Surrogate-model predictions

Calculations on Ag on Sn's site next to Si on Sn's site in rutile SnO2 with ML-HSE06 (remark: shallow levels aren't counted) yield a +2/+1 thermodynamic level below the CBM of 2.79 eV. Calculations on an interstitial Li atom in the first coordination shell of a vacancy on the Ga sublattice in zinc-blende GaP with ML-predicted HSE06 (remark: shallow levels aren't counted) yield a +1/0 transition level relative to the CBM (downward) of 2.22 eV. With ML-estimated HSE06, we obtain for the nearest-neighbour pair of B substituting for Zr and an empty Hf lattice site in HfZrO4 [Pc] (an ordered alloy) (remark: shallow levels aren't counted) a transition level below conduction band (-2/-3) of 3.7 eV. With surrogate HSE06, we obtain for a complex of arsenic at an oxygen site and a Re_Ga substitution in β-Ga2O3 (remark: shallow levels aren't counted) an energy of the 0/-1 transition below the conduction band bottom of 0.24 eV. Calculations on boron replacing a hafnium atom paired with strontium substituting for hafnium in polar orthorhombic HfO2 with estimated HSE06 (remark: shallow levels aren't counted) yield a depth of the -1/-3 level below the CBM of 4.16 eV. With ML-HSE06, we obtain for the first-neighbour pair formed by the Si monovacancy and Cd occupying one Si site in beta-Si3N4 [P63/m] (remark: shallow levels aren't counted) a transition level below conduction band (0/-1) of 4.35 eV. Calculations on a S_O substitution beside Mg on the Al site in theta-Al2O3 with ML-estimated HSE06 (remark: shallow levels aren't counted) yield a depth of the +4/+2 level below the CBM of 5.76 eV. Calculations on the S-on-C substitution and a single Li interstitial on neighbouring sites in diamond with ML-predicted HSE06 (remark: shallow levels aren't counted) yield an energy of the +3/+2 transition below the conduction band bottom of 4.65 eV. Calculations on a complex of tellurium on the silicon site and a Cl_i interstitial in 3C-SiC with ML-predicted HSE06 (remark: shallow levels aren't counted) yield a CBM-referenced depth of ε(+3/+1) of 1.25 eV. With ML-HSE06, we obtain for the first-neighbour pair formed by Hf occupying one La site and N at an interstitial site in A-type La2O3 (remark: shallow levels aren't counted) a +4/+3 thermodynamic level below the CBM of 3.96 eV. Calculations on a C atom occupying an In site next to W in place of one In atom in cubic In2O3 with ML-estimated HSE06 (remark: shallow levels aren't counted) yield a ε(+2/+1) measured down from the conduction band edge of 0.11 eV. Calculations on one H atom in an interstitial position and substitutional Nb on the Al site on neighbouring sites in 2H-AlN with ML-estimated HSE06 (remark: shallow levels aren't counted) yield an energy of the +3/+1 transition below the conduction band bottom of 3.98 eV. With estimated HSE06, we obtain for the N interstitial as a nearest neighbour of substitutional Pt on the Si site in c-Si (remark: shallow levels aren't counted) a E_C − ε(+1/0) of 0.8 eV. With ML-estimated HSE06, we obtain for the 1NN complex of a single H interstitial with the As_O substitutional defect in bixbyite Sc2O3 (remark: shallow levels aren't counted) a +4/+2 thermodynamic level below the CBM of 3.95 eV. With ML-HSE06, we obtain for a complex of a Ga_Zr substitution and Mo on the Zr site in m-ZrO2 (remark: shallow levels aren't counted) a depth of the +1/0 level below the CBM of 2.2 eV. Calculations on the Sn_Zn substitutional defect directly beside a vacant Zn site in zinc-blende ZnTe with ML-predicted HSE06 (remark: shallow levels aren't counted) yield a +1/0 thermodynamic level below the CBM of 2.24 eV.